amorphous B91Ti9 oxide by ML-r2SCAN+rVV10 (remark: a learned potential made the glass) → tensile modulus 36.3 GPa
Ge-Se-Si glass (39 at.% Se and 20 at.% Si, balance Ge) by ML-r2SCAN+rVV10 (remark: a learned potential made the glass) → tensile modulus 43.7 GPa
amorphous Nb46Ga54 at 2.380 g/cm³ by ML-r2SCAN+rVV10 (remark: a learned potential made the glass) → tensile modulus 140 GPa
amorphous Mg7Sn9Te58S26 by ML-r2SCAN+rVV10 (remark: a learned potential made the glass) → tensile modulus 22.3 GPa
amorphous Si85Zn7Al8 oxide by ML-r2SCAN+rVV10 (remark: a learned potential made the glass) → tensile modulus 67 GPa
amorphous Sn64In20Si16 oxide by ML-r2SCAN+rVV10 (remark: a learned potential made the glass) → tensile modulus 112 GPa
zinc tin germanium oxide glass (Sn/(Zn+Sn+Ge) = 0.29, Ge/(Zn+Sn+Ge) = 0.2) by ML-r2SCAN+rVV10 (remark: a learned potential made the glass) → tensile modulus 100 GPa
hafnium strontium oxide glass (Hf$_{0.83}$Sr$_{0.17}$O$_{1.83}$) by ML-r2SCAN+rVV10 (remark: a learned potential made the glass) → tensile modulus 126 GPa